| crystal | functional | remark | work of separation [J/m²] |
|---|---|---|---|
| Pt(111) grown on Nb$_3$Au(110) | ML-r²SCAN+rVV10 | this method failed a lab check | 5.87 |
| I4/mcm Hf2Si(001) on F-43m ScPdSb(110) | ML-r²SCAN+rVV10 | this method failed a lab check | 2.98 |
| ZnSb$_2$O$_6$(101) grown on YMg(110) | ML-r²SCAN+rVV10 | this method failed a lab check | 4.95 |
| Ni(100) grown on HgCdTe$_2$(001) [zincblende (100)] | ML-r²SCAN+rVV10 | this method failed a lab check | 1.96 |
| Pm-3m ThTe(110) on F-43m InP(100) | ML-r²SCAN+rVV10 | this method failed a lab check | 1.67 |
| cubic HfO$_2$(110) grown on YGe(010) | ML-r²SCAN+rVV10 | this method failed a lab check | 1.96 |
| Ru(10$\bar{1}$0) grown on Cu$_2$ZnSnS$_4$(100) | ML-r²SCAN+rVV10 | this method failed a lab check | 2.77 |
| Gd$_3$NbO$_7$(111) grown on KErS$_2$(10$\bar{1}$4) | ML-r²SCAN+rVV10 | this method failed a lab check | 1.25 |